Learned estimates of DFT results for materials that may not exist (not first-principles results)

When Ba2Mg4Si3Bi in P-4m2 is calculated with ML-DFT-r2SCAN, the bulk modulus is 46 GPa. We ran ML-DFT-r2SCAN on Na3Li3Bi2Se4O4 in Cm and found that its ΣI_IR is 6684 km/mol. We ran ML-DFT-PBEsol on the zirconium telluride Zr3Te4 in P63/m and found that its volumetric mass density is 6.57 g/cm3. We ran ML-r2SCAN+rVV10 on the hafnium tin sulfide Hf4SnS8 in R-3m and found that its solar absorptance at zero transmittance is 65.7 %. When KBe2AsO in Pm is calculated with ML-r2SCAN+rVV10, the valence-band density-of-states effective mass is 2.01 m_0. We ran ML-DFT-HSE06 on the vanadium molybdenum sulfide V2MoS6 in C2/m and found that its predicted E_gap with SO coupling is 0.10 eV. We ran ML-DFT-r2SCAN on Ba8Ti8Pd7Rh2Au in P-3m1 and found that its 700–1350 nm absorption cross section per volume of a sphere in water in the small-particle limit is 6.52 μm²/μm³. When MgCaTi2Ge2O10 in P21 is calculated with ML-r2SCAN+rVV10, the volume per atom is 11.6 Å^3/atom.